Estimates, from a fitted model

# ML-estimated Debye temperature Θ_D [K]; ML-estimated formation enthalpy [eV/atom]; ML-estimated modulus of compression [GPa]
ScO6: 334 -1.1 20.3
Na2Rh3As3: 264 -0.56 67
Al0.7974Rh0.0886Mn0.95Ge0.164: 484 -0.33 111
Au0.7Pt2.3Sn2: 209 -0.48 149
Ca2Cu3Zn: 278 -0.16 59
Eu2Pd2Sn: 186 -0.9 63
YTe2Si2: 228 -0.76 33.7
Fe3Ge12Ru4 (No. 194): 397 -0.22 157
NbMg2: 358 0.02 77
Al4Se5: 252 -1.0 34.0
barium yttrium oxide: 427 -3.7 119
Ca3Pd4Ge4: 294 -0.78 85
Nd3Ga9Tl: 268 -0.56 73
BaBBi2 (No. 62): 142 -0.37 34.7
Si2Co6B: 480 -0.38 223
Yb2NdMn18Ge18: 446 -0.29 122
LuLiB: 288 -0.34 53
Bi2CdPt8: 197 -0.21 186
LaRhGa4Si2: 336 -0.59 102
SbAuSe: 168 -0.14 38.1
B2PdRu3: 421 -0.19 277
ClNi2: 268 -0.40 61
LiGd3Si6Pt5: 276 -1.0 147
Na0.52Ca0.48Cu3Ru4O12: 526 -1.2 227
B3Ir2: 398 -0.18 314
Co1.25Si0.04Ge0.96: 405 -0.22 165
CoBP2: 674 -0.47 170
Ti2.5Ni2Sn0.5: 359 -0.45 148
Al67Cu9.9W23.1: 469 -0.20 145
MgOs2: 308 0.02 222
Sb7S3: 210 -0.16 39.9
LuLiSi: 363 -0.64 69